Surrogate-model predictions

wurtzite GaN (P63mc), complex of the Cl_i defect and a single Sr atom replacing Ga at nearest-neighbour separation
functional: ML-estimated HSE06
binding energy for E_F pinned at mid-gap: 0.99 eV

BAs, Ru interstitial [0], zinc-blende
functional: ML-estimated r2SCAN
kinetic barrier to long-range diffusion: 1.76 eV

cubic BN, complex of substitutional O on the N site and a single As atom replacing N at nearest-neighbour separation
functional: ML-predicted HSE06
remark: shallow levels aren't counted
+1/-1 level, VBM-referenced: 4.97 eV

β-Si3N4, complex of substitutional phosphorus on the nitrogen sublattice and an O_i interstitial
functional: estimated HSE06
binding energy (attraction positive) for P_N(0) + O_i(-2) → P_N–O_i(-2): 0.68 eV